In place of calculations or measurements, all entries below give a machine-learned model's estimate of what the named method would yield. Some random noise has been added.

Modelling a Mn–C defect pair (Mn_Hf–C_i) in ordered Hf0.5Zr0.5O2 (Pc, modeled as an ordered alloy) with surrogate HSE, one finds that the pair binding energy (positive = bound) for neutral defects is about 3.8 eV.
Turning to Mg at the Al position paired with C at the O position (Mg_Al–C_O) in θ-Al2O3 (C2/m), the surrogate HSE E_bind for neutral defects (positive means attraction) amounts to 0.0 eV.
If surrogate HSE is used for tin substituting for W with the scandium adatom as its nearest neighbour in ML WSe$_{2}$, the resulting defect-pair binding energy (all species neutral, positive for attraction) is 2.9 eV.
Density functional theory with surrogate HSE puts the interstitial trapping energy for sulfur at an interstitial site added to the vacancy-dopant cluster Bi3V in diamond-cubic Ge (Fd-3m) (remark: all defects neutral) at 1.11 eV.
The work of separation (relaxed, with the impurity staying on whichever surface gives the lower energy) that surrogate r2SCAN+rVV10 assigns to the Ag (111)/matlockite-structured LaOBr (001) boundary decorated with a sheet density of 1.3e15 sulfur atoms per cm² (remark: this method failed a lab check: a work of adhesion's change between two substrates) is 0.4 J m-2.
If you need the trap binding energy (last interstitial only, all species neutral, positive if trapped) for nickel at an interstitial site trapped by a vacancy decorated with one Se on adjacent substitutional sites in diamond-cubic Ge (Fd-3m, No. 227), surrogate HSE gives about 2.89 eV.
The table lists the surrogate r²SCAN work of separation for Cu (111) deposited over 10.4 atoms of zirconium per square nanometre on CrB-structured VB (101) (remark: not checked against measurements) as 2.7 J m-2.
The predicted work of separation after relaxation for GeO$_{2}$ (110) (rutile type) coated with Cr (110), with 2.8e14 atoms/cm² of chlorine at the boundary (remark: this method failed a lab check: a work of adhesion's change between two substrates), using surrogate r2SCAN+rVV10, is 0.5 J m-2.
Question: For a defect pair of silver on a lattice site and palladium on a lattice site in diamond cubic Si, what is the association energy (positive means attraction) for neutral pair from neutral constituents in surrogate HSE? Answer: about 0.8 eV.
As for the Hf_i defect at an interface site in the a-Y$_{0.6}$B$_{0.4}$O$_{1.5}$/Si (100) stack (remark: an idealized interface; a learned potential made the glass), the segregation energy (energy change on moving the dopant from inside the semiconductor to its most stable interface site) with surrogate r²SCAN comes out at -1.23 eV.
We report the surrogate HSE full dissociation energy (cost of separating the cluster into a vacancy and individual dopants, all neutral) for a single Ga2SbV defect in diamond-cubic Ge (Fd-3m) as 3.0 eV.
The relaxed separation work obtained with surrogate r2SCAN+rVV10 for an overlayer of In (101) on TiSi$_{2}$ (010) (C54 type) with an amount of boron equivalent to 3/4 ML at the buried interface (remark: this method has passed no lab check, and failed one on pairs that react) is 1.07 J m-2.
At the surrogate HSE level, the E_bind (neutral defects, energy released on pairing) for interstitial Au next to interstitial Sc in CuAu-I ordered InGaAs2 (P-4m2, an ordered alloy) is 0.32 eV.
The relaxed work of separation (impurity left on the energetically preferred surface) obtained with surrogate r²SCAN for La (111) bonded to anti-rutile-structured Ti$_{2}$N (101) with fluorine at 2.6 atoms per nm² in between (remark: not checked against measurements) is 1.6 J m-2.
If surrogate HSE is used for a cobalt interstitial defect complexed with a zirconium interstitial defect (Co<sub>i</sub>–Zr<sub>i</sub>) in InGaZnO<sub>4</sub> (P2/m, alloy with ordered site occupancy), the resulting binding energy (positive if they attract) (between neutral defects) is -0.2 eV.
